Approximate values: calculated results with some random noise added.

The dopant energy at the interface relative to that in bulk GaAs that approximate HSE06 assigns to interstitial F at the Al0.25Ga0.75As/GaAs(001) interface (incorporated dose: 1.56x10^14 at/cm2) is -0.5 eV.
Our approximate HSE06 estimate of the pair binding energy (neutral defects, positive if bound) for a C-for-N substitution complexed with a C-for-N substitution (C(N)–C(N)) in h-BN is 0.2 eV.
Approximate r²SCAN energy of segregation from the germanium interior to the interface for C substituting for Ge or Si at the Ge/Si(111) heterointerface (incorporated dose: 0.65x10^14 at/cm2): -0.27 eV.
If you need the E_seg per defect for a Σ11(113) grain boundary in Co with P for its tight atom, approximate r²SCAN gives about 0.20 eV.
Method: approximate HSE06; property: metastable (+1/0) thermodynamic transition level below the conduction band edge; structure: a Zn vacancy (V(Zn)) in monoclinic InGaZnO4 (No. 10, long-range-ordered alloy) (remark: the host may rearrange around v_Zn(+1); a lower state of v_Zn(+1) may be missing); value: about 1.71 eV.
The approximate r2SCAN+rVV10 value of the unrelaxed interfacial cleavage energy for TaN(110)/α-In2Se3 monolayer (octahedral In down) (remark: the sheet didn't stay whole) is about 4.0 J m-2.
Going by approximate HSE06 with spin–orbit coupling, the valence band offset Ev(Hg0.625Zn0.375Te) − Ev(Hg0.6875Mg0.3125Te) for a HgxZn1−xTe (x = 0.625)/HgxMg1−xTe (x = 0.6875) heterostructure, coherently strained to (001)-oriented CdTe should be 0.3 eV.
We consider a Mg-for-Zn substitution complexed with a Cl-for-O substitution (Mg(Zn)–Cl(O)) in ZnO, for which the approximate HSE06 pair binding energy (neutral defects, positive if bound) is -0.5 eV.
For reference, the approximate HSE06 with spin–orbit coupling E_seg (bulk → site) for In for Si in plane 1 (site 1, with 3 Ti, 2 Ge and 1 Si as neighbours) at a contact of amorphous Ti0.62(Si,Ge)0.38 on Si0.5Ge0.5, sample 3 is -1.17 eV.
For H at an interstitial site complexed with a Zn-for-Sn substitution (H(i)–Zn(Sn)) in cassiterite (SnO2), the pair binding energy (neutral defects, positive if bound) at the approximate HSE06 level of theory is 3.17 eV.
Property: work of separation with slabs frozen at the interface geometry; system: a film of crystalline Nb3TaC4 on amorphous ZrO2 (remark: a learned potential made the glass); approximate r²SCAN value: about 2.19 J m-2.
If approximate r2SCAN+rVV10 with HSE06 band edges is used for the BaZnO2(01-12) (P3121)/Cu3TaTe4(100) (P-43m) interface, the resulting conduction band offset Ec(BaZnO2) − Ec(Cu3TaTe4) is 1.06 eV.
